Surrogate-model predictions

* zircon-type ZrSiO4, In_Si–La_Si complex: ML-predicted HSE06 hybrid DFT binding energy E_b ((In_Si–La_Si)⁺¹ from In_Si⁰ + La_Si⁺¹, energy released on pairing) 0.44 eV